Estimated by a model fitted to DFT

compound & functional & remark & result \\
\hline
Ti(10-10) deposited on Pt2Ge(10-11) & surrogate r²SCAN+rVV10 & - & work of separation (WoS) 5 J/m2 \\
PdCu3(110) deposited on Ti5Te4(110) & surrogate r²SCAN+rVV10 & - & work of separation (WoS) 1.8 J/m2 \\
hexagonal NbN(10-10) deposited on hexagonal Si3N4(10-10) & surrogate r²SCAN+rVV10 & this method failed a lab check: work of separation & work of separation (WoS) 2.1 J/m2 \\
Ta(110) deposited on Tc(0001) & surrogate r²SCAN+rVV10 & - & work of separation (WoS) 5.3 J/m2 \\
Ce(111) deposited on V-terminated V3Si(111) & surrogate r²SCAN+rVV10 & this method has passed no lab check, and failed one on pairs that react & interfacial cleavage energy 3.2 J/m2 \\
rhombohedral Ga2O3(01-12) deposited on Rb2S(110) & surrogate r²SCAN+rVV10 & - & work of separation (WoS) 0.8 J/m2 \\
SrHg(100) deposited on A15 W(100) & surrogate r²SCAN+rVV10 & - & work of separation (WoS) 2.5 J/m2 \\
Sn(100) deposited on WN(10-10) & surrogate r²SCAN+rVV10 & - & work of separation (WoS) 0.8 J/m2 \\
TiAl(101) deposited on MgF2(110) & surrogate r²SCAN+rVV10 & this method failed a lab check: a work of adhesion's change between two substrates & interfacial cleavage energy 0.7 J/m2 \\
ScPdSb(100) deposited on Ag2SiS3(001) & surrogate r²SCAN+rVV10 & - & work of separation (WoS) 1.5 J/m2 \\
HfGe2(010) deposited on SrRuO3(010) & surrogate r²SCAN+rVV10 & - & work of separation (WoS) 4.4 J/m2 \\
cubic TaN(100) deposited on TaNi2(001) & surrogate r²SCAN+rVV10 & - & work of separation (WoS) 3.7 J/m2 \\